{"formula": "ZnMg3O4", "sg": "Pm-3m", "case": "F_O", "xc": "ML-HSE06", "remark": "further charges may be stable", "transition level above valence band (+1/0) [eV]": 4.15}
{"formula": "InCaCsO3", "sg": "Cmcm", "case": "Vac_O", "xc": "ML-DD-RSH-CAM", "remark": "further charges may be stable", "transition level above valence band (+1/0) [eV]": 3.66}
{"formula": "GaN", "sg": "P6_3mc", "case": "Ir_Ga", "xc": "ML-r2SCAN", "remark": "further charges may be stable", "transition level above valence band (+1/0) [eV]": 1.76}
{"formula": "Mo2Se3S", "sg": "P3m1", "case": "N_S", "xc": "ML-HSE06", "remark": "further charges may be stable", "transition level above valence band (+1/0) [eV]": 0.01}
{"formula": "HoBi2O4I", "sg": "P4/mmm", "case": "Zr on Ho's site", "xc": "ML-HSE06", "remark": "further charges may be stable; 4f levels left out", "transition level above valence band (+1/0) [eV]": 2.13}
{"formula": "Ba7I2F12", "sg": "P-3m1", "case": "Ca_Ba", "xc": "ML-HSE06", "remark": "further charges may be stable", "transition level above valence band (+1/0) [eV]": 0.64}
{"formula": "Ca2SiS4", "sg": "Pnma", "case": "Cl_S", "xc": "ML-HSE06", "remark": "further charges may be stable", "transition level above valence band (+1/0) [eV]": 2.89}
{"formula": "LiCaBi", "sg": "F-43m", "case": "Bi vacancy", "xc": "ML-DD-RSH-CAM", "remark": "further charges may be stable", "transition level above valence band (+1/0) [eV]": 1.34}